Estimated by a model fitted to DFT

Calculations on body-centered cubic W(110) grown on Hf5Al3N(10-10) with ML-predicted r²SCAN+rVV10 yield a work of separation of 5.06 J/m². Calculations on Nb3B2(100) grown on Tc(10-11) with ML-predicted r²SCAN+rVV10 yield a work of separation of 5.38 J/m². Calculations on Mo3B2(110) grown on Cs2GeF6(110) with ML-predicted r²SCAN+rVV10 (remark: this method failed a lab check: work of separation) yield a work of separation of 0.75 J/m². With ML-predicted r²SCAN+rVV10, we obtain for Fm-3m Ni(111) on I41md NbAs(001) a work of separation of 4.6 J/m². With ML-predicted r²SCAN+rVV10, we obtain for NbO(110) grown on tetragonal GeO2(110) (remark: this method failed a lab check: work of separation) a work of separation of 1.94 J/m². Calculations on PtSb(10-11) grown on MgF2(100) with ML-predicted r²SCAN+rVV10 (remark: this method failed a lab check: work of separation) yield a work of separation of 0.36 J/m². With ML-predicted r²SCAN+rVV10, we obtain for ThCl4(100) grown on LaTaO4(001) a work of separation of 0.29 J/m². Calculations on SrAg5(10-10) grown on AlTaO4(001) with ML-predicted r²SCAN+rVV10 (remark: this method failed a lab check: work of separation) yield a work of separation of 1.35 J/m². With ML-predicted r²SCAN+rVV10, we obtain for Cs(110) grown on cubic GeTe(110) (remark: this method failed a lab check: work of separation) a work of separation of 0.74 J/m². With ML-predicted r²SCAN+rVV10, we obtain for FePt(100) grown on ZrB2(10-11) a work of separation of 3.84 J/m². Calculations on Sr3GeO(010) grown on Ba2HfS4(001) with ML-predicted r²SCAN+rVV10 yield a work of separation of 0.98 J/m². Calculations on Pt(110) grown on Nb2AlC(0001) with ML-predicted r²SCAN+rVV10 yield a work of separation of 6.16 J/m². With ML-predicted r²SCAN+rVV10, we obtain for Pa(101) grown on TaMoN(001) a work of separation of 3.52 J/m². With ML-predicted r²SCAN+rVV10, we obtain for WSi2(001) grown on ThP(100) a work of separation of 1.97 J/m². Calculations on Zn(0001) grown on La10Si8O3(10-10) with ML-predicted r²SCAN+rVV10 yield a work of separation of 1.68 J/m². With ML-predicted r²SCAN+rVV10, we obtain for CuAu(101) on MoO3(100) (molybdite structure) (remark: this method failed a lab check: a work of adhesion's change between two substrates) a work of separation of 0.71 J/m². With ML-predicted r²SCAN+rVV10, we obtain for Pt(111)/Ti-terminated 211 MAX-structured Ti2AlN(0001) (remark: this method has passed no lab check, and failed one on pairs that react) a work of separation of 6.56 J/m². With ML-predicted r²SCAN+rVV10, we obtain for Be(0001)/Al-terminated 211 MAX-structured Ti2AlC(0001) (remark: this method has passed no lab check, and failed one on pairs that react) a work of separation of 2.48 J/m². With ML-predicted r²SCAN+rVV10, we obtain for body-centered cubic W(110) grown on ScNiBi(110) (remark: this method failed a lab check: work of separation) a work of separation of 3.57 J/m². With ML-predicted r²SCAN+rVV10, we obtain for Ag2BaGeS4(110) grown on Y6WO12(10-11) a work of separation of 1.55 J/m². Calculations on Na2S(111) grown on LaCuOSe(102) with ML-predicted r²SCAN+rVV10 yield a work of separation of 0.45 J/m². With ML-predicted r²SCAN+rVV10, we obtain for V6Si5(010) grown on NbAs(001) a work of separation of 4.51 J/m². With ML-predicted r²SCAN+rVV10, we obtain for SrY2O4(001) grown on Sr2Ta2O7(010) a work of separation of 0.88 J/m². Calculations on Hf3Ge2(111) grown on NdOCl(001) with ML-predicted r²SCAN+rVV10 (remark: this method failed a lab check: work of separation) yield a work of separation of 0.74 J/m².